These calculated values have been blurred a little, so none is exact.

Result for a MoSeTe/ZnPS3 van der Waals heterostructure, approximate r²SCAN+rVV10 with HSE06 band edges level, electron barrier from ZnPS3 into MoSeTe: -0.23 eV.
Entry for a Σ3 (111) twin boundary in iridium with phosphorus replacing the host atom at one spacious site per 3 boundary unit cells: approximate LDA (Quantum ESPRESSO, on a learned potential's structure, mesh ang: 32) ΔE_seg per defect = 0.0 eV.
In approximate r²SCAN (Ansatz, relaxing), the ΔE_seg per defect associated with the B-doped W Σ3(111) grain boundary (interstitial site 1, 3-fold supercell) is about -2.99 eV.
Q: What is the approximate HSE (0/−1) CTL above the VBM for Si on Hf's site next to Y on Hf's site in HfSiO4 (I41/amd)? A: about 0.88 eV.
According to approximate r²SCAN with HSE06 band edges, the Schottky barrier height for electrons for a ScCo contact on AlGaAs2(110) (remark: this method failed its lab check) equals about 0.92 eV.
We consider Al in place of Ga or In at the interface of In0.25Ga0.75As on GaAs(001) (1.56×10¹⁴ per cm²), for which the approximate HSE energy to transfer the dopant from the GaAs interior to the interface is -0.04 eV.
We report the approximate r²SCAN (0/−1) CTL above the VBM for an aluminum–nitrogen defect pair (Al_Sc–N_O) in cubic Sc2O3 (Ia-3) as about 1.7 eV.
Here the pair binding energy (positive = bound) for neutral defects for a sulfur–vacancy defect pair (S_O–V_Zn) in B4 ZnO (remark: S_O–v_Zn can rearrange into a lower defect) is given by approximate HSE as about 1.83 eV.
Within the approximate r²SCAN approximation, the pair binding energy (positive = bound) for (B_Ga-Li_Ga)^• from B_Ga^× + Li_Ga^• for B on Ga's site next to Li on Ga's site in wurtzite GaN (P63mc) (remark: the host may rearrange around B_Ga–Li_Ga(+1)) takes the value 0.30 eV.
The short answer is that the approximate r²SCAN+rVV10 interfacial work of separation for the P(010)/InGaO3(10-12) interface is about 0.40 J/m2.
Note on B on N's site next to Si on B's site in h-BN (P63/mmc) (remark: B_N–Si_B(-3) may not be converged): pair binding energy (positive = bound) for E_F at the CBM with approximate HSE is 0.11 eV.
For Tl incorporated on Ge or Si sites at the boundary between the Ge layer and the underlying Si(001) (sheet concentration of 1.69×10¹⁴ atoms/cm²), the approximate HSE segregation energy relative to bulk germanium is 0.1 eV.
Within approximate PBE0, the pair binding energy (positive = bound) for (Na_Ca-H_i)^× from Na_Ca′ + H_i^• for a sodium–hydrogen defect pair (Na_Ca–H_i) in calcium fluoride CaF2 (Fm-3m) comes to 1.2 eV.
The approximate r²SCAN functional places the segregation energy relative to bulk germanium for S in place of Ge or Si at the interface of Si0.5Ge0.5 on Ge(001) (0.78×10¹⁴ per cm²) (remark: the alloy is an ordered stand-in) at about -0.21 eV.
The approximate HSE number for the pair binding energy (positive = bound) for (Bi_Si-Cl_i)^× from Bi_Si^× + Cl_i^× of a bismuth–chlorine defect pair (Bi_Si–Cl_i) in diamond cubic Si (Fd-3m) is about 0.4 eV.
